Estimates, from a fitted model

Columns: ML-estimated c-axis lattice constant [Angstrom]; ML-estimated Debye temperature [kelvin]; ML-estimated Young modulus [GPa]; ML-estimated average atomic volume [Å^3]; ML-estimated melting point [K]
LiCuGe [P-6m2] | 6.2 360 100 14.27 988
CrSe2AsS [R-3, #148] | 21.0 240 55 21.2 964
Tl2Te2S9 [R3] | 9.7 160 23 26.3 609
Hf2MnOs5Si2 [P4/mbm] | 3.77 320 320 14.71 2399
V2Ge0.9Si0.1C [P6_3/mmc, #194] | 13.5 540 270 11.75 1992
Eu0.97Ca0.03Zn2P2 [P-3m1, #164] | 7.4 330 110 20.4 1582
FeBrF [P4/nmm, #129] | 7.0 230 45 18.87 1013
K0.15Cs0.85MnF4 [P4/n] | 7.4 230 34 16.96 888